SrO (Fm-3m, no. 225), Bi dopant on an O site | ML-r2SCAN with HSE06 band edges (remark: further charges may be stable) | ε(0/-) − Ev: 3.1 eV
CaO (Fm-3m, no. 225), Li dopant on a Ca site | ML-DD-RSH-CAM (remark: further charges may be stable) | ε(0/-) − Ev: 1.7 eV
BaYAgSe3 (Cmcm, no. 63), K dopant on a Ba site | ML-r2SCAN+rVV10 with HSE06 band edges (remark: further charges may be stable) | ε(0/-) − Ev: 0.0 eV
HfO2 (P21/c, no. 14), Ti dopant on a Hf site | ML-r2SCAN with HSE06 band edges (remark: further charges may be stable) | ε(0/-) − Ev: 3.8 eV
Sr3CaHf2O8 (I4/mmm), interstitial Hf | ML-HSE06 (remark: further charges may be stable) | ε(0/-) − Ev: 5.0 eV
Cs2CaSn2S4 (C2/m, no. 12), S vacancy | ML-r2SCAN+rVV10 with HSE06 band edges (remark: further charges may be stable) | ε(0/-) − Ev: 1.5 eV
CdInAsS (R3m, no. 160), Ni dopant on an In site | ML-r2SCAN+rVV10 with HSE06 band edges (remark: further charges may be stable) | ε(0/-) − Ev: 0.4 eV
La2Lu3CoTeS7 (P-3m1, no. 164), Co vacancy | ML-HSE06 (remark: further charges may be stable) | ε(0/-) − Ev: 0.3 eV